However they are worded, all statements below give machine-learned estimates of the named method's results, not calculations or measurements. Some random noise has been added.

Within ML-HSE, the pair binding energy (neutral pair from neutral constituents, positive if bound) for Sn on Ge's site next to interstitial Sc in rutile GeO2 (P42/mnm) comes to 0.58 eV.
With exchange and correlation described by ML-HSE, the complex binding energy for neutral defects (> 0 is attractive) for the Co–vacancy complex (Co_i–V_S) in 2H-WS2 (#194) is about 1.2 eV.
The ML-HSE number for the binding energy Eb for neutral pair from neutral constituents (positive if bound) of the Va_O-Li_Sn associate in rutile stannic oxide is 4.5 eV.
For a Na-for-Si substitution next to a Pd-for-Si substitution (Na_{Si}–Pd_{Si}) in alpha-quartz silicon(IV) oxide (P3221, No. 154), we find the ML-HSE pairing energy (energy cost of separating the pair) for neutral defects to be 4.30 eV.
Within ML-HSE, the association energy (positive = bound) for neutral defects for a pair made of an interstitial Pt atom and N replacing O (Pt_i–N_O) in alpha-Al2O3 comes to 5.59 eV.
The ML-HSE result for the binding energy (positive if they attract) (between neutral defects) of Zn(i)-Sc(i) in wurtzite GaN is 1.1 eV.
In the case of Cd on B's site next to Co on B's site in cubic BAs (F-43m), the binding energy E_b (neutral defects, positive = bound) from ML-HSE is 0.66 eV.
This section concerns a vacancy of F next to interstitial S in CaF2 (Fm-3m), whose association energy for neutral pair from neutral constituents (energy released on pairing) in ML-HSE is 5.85 eV.
For the $\mathrm{Zn_{W}}$–$\mathrm{As_{W}}$ pair in tungstenite (tungsten disulphide) (P6$_3$/mmc, No. 194), the E$_b$ (neutral pair from neutral constituents, positive if bound) at the ML-HSE level of theory is 1.1 eV.
Checked the ML-HSE association energy (positive if bound) for neutral pair from neutral constituents for the (Ge_Ca–Wᵢ) defect complex in CaF₂ (calcium fluoride) (Fm3̄m) and got 1.48 eV.
For the pair binding energy (neutral pair from neutral constituents, energy released on pairing) for a C–Mo defect pair (C<sub>i</sub>–Mo<sub>i</sub>) in h-boron nitride (P6<sub>3</sub>/mmc), the ML-HSE value is 4.3 eV.
The table lists the ML-HSE binding energy (positive if they attract) (between neutral defects) for a Ba-for-Al substitution complexed with interstitial Cu (Ba<sub>Al</sub>–Cu<sub>i</sub>) in rhombohedral AlLaO<sub>3</sub> (R-3c) as 4.28 eV.
